{"compound": "ordered ZnTe0.6S0.4", "space_group": "I-4m2", "system": "native Te interstitial, Δμ at the growth limit of lowest defect ΔH_f", "method": "ML-r2SCAN with HSE06 band edges", "remark": "further charges may be stable", "formation energy with Fermi level in mid gap [eV]": 2.57}
{"compound": "Y6Sr2BaO12", "space_group": "P-6", "system": "In incorporated on the Ba sublattice, Δμ at the growth limit of lowest defect ΔH_f", "method": "ML-r2SCAN with HSE06 band edges", "remark": "further charges may be stable", "formation energy with Fermi level in mid gap [eV]": 1.04}
{"compound": "Ag12AlMg6B3S18", "space_group": "P1", "system": "H interstitial", "method": "an ML model of the study of a defect (r2SCAN, against HSE06's band edges)", "remark": "further charges may be stable", "defect's formation energy in mid-gap, under the growth that favours it [eV]": 1.44}
{"compound": "AlZnAgF6", "space_group": "P-31c", "system": "Sr incorporated on the Ag sublattice, Δμ at the growth limit of lowest defect ΔH_f", "method": "ML-r2SCAN with HSE06 band edges", "remark": "further charges may be stable", "formation energy with Fermi level in mid gap [eV]": 1.46}